{"compound": "NbS2/ML SnS junction", "method": "ML-r²SCAN+rVV10", "unrelaxed work of separation [J/m²]": 0.49}
{"compound": "Nb (110)/ML SnSe junction", "method": "ML-r²SCAN+rVV10", "unrelaxed work of separation [J/m²]": 4.10}
{"compound": "ZrSiTe/ML WSSe (Se side down) junction", "method": "ML-r²SCAN+rVV10", "unrelaxed work of separation [J/m²]": 0.29}
{"compound": "Mo (110)/ML SnS2 junction", "method": "ML-r²SCAN+rVV10", "unrelaxed work of separation [J/m²]": 7.72}
{"compound": "monolayer antimonene on Ru(10-11)", "method": "ML-r²SCAN+rVV10", "unrelaxed work of separation [J/m²]": 2.75}
{"compound": "Fe (110)/ML Bi2Te3 junction", "method": "ML-r²SCAN+rVV10", "unrelaxed work of separation [J/m²]": 2.30}
{"compound": "monolayer SnSe on Ag(100)", "method": "ML-r²SCAN+rVV10", "unrelaxed work of separation [J/m²]": 0.89}
{"compound": "monolayer SnS2 on W(110)", "method": "ML-r²SCAN+rVV10", "unrelaxed work of separation [J/m²]": 7.60}